Estimates, from a fitted model

For each compound: ML-estimated a lattice parameter [Angstrom]; ML-estimated modulus of compression [GPa]; ML-estimated shear modulus [GPa]
CdSc2O4 (No. 227) = 9.58, 168, 60
Cu3SiPt3 (No. 227) = 8.12, 205, 68
VGeAuC (P63/mmc) = 3.230, 157, 58
Y11Cu3Sn18 (No. 148) = 8.10, 68, 39.3
SmMnAsS (No. 129) = 4.175, 60, 30.9
Eu0.31Ce0.69Ir2P2 (I4/mmm) = 6.47, 163, 71
NdNb2Ga10 (No. 139) = 5.934, 99, 67
KGaNiF6 (Fd-3m) = 8.77, 63, 30.5
CaPIr (P63/mmc) = 5.640, 122, 36.4
YIrP (No. 129) = 4.311, 161, 65
C3Co3Y (P63mc) = 4.884, 188, 90
KBa2Ca2F9 (No. 166) = 6.70, 57, 27.7
Sr3P0.5V1.5O8 (R-3m) = 8.52, 77, 38.0
PrScTa6 (No. 221) = 4.871, 128, 43.9
RbAuCl3 (No. 139) = 7.30, 17.4, 7.2
EuB2Ru3 (P6/mmm) = 5.558, 196, 96
B2NiSe4 (Fd-3m) = 9.06, 67, 37.3
TmAl3P2 (No. 191) = 4.093, 82, 46.0
Na13P4Br3N10 (No. 225) = 8.85, 51, 28.5
Mo0.18Ru0.82 (No. 194) = 4.097, 308, 165
EuOs2N2O2 (No. 161) = 7.85, 204, 74
ZrMg2C2 (No. 127) = 3.695, 123, 89
ordered In0.5Ga0.5F3 (No. 225) = 5.723, 30.3, 35.2
La2Ce5Ga9 (No. 129) = 6.50, 62, 34.5
Al3Sc0.85Hf0.15 (Pm-3m) = 4.164, 92, 67
YHf6Sn6 (No. 191) = 6.092, 109, 64
NdBiS (No. 129) = 4.176, 69, 32.1
VSeF9 (No. 146) = 9.09, 12.8, 8.0
Ce3Si4Ir4 (No. 217) = 6.80, 149, 62
Ag2Hg0.75Cd0.25O2 (No. 96) = 7.25, 71, 14.2
GeCa3Tl (Pm-3m) = 5.878, 38.1, 24.5
Cs2TiH2I4 (No. 225) = 10.98, 12.0, 6.2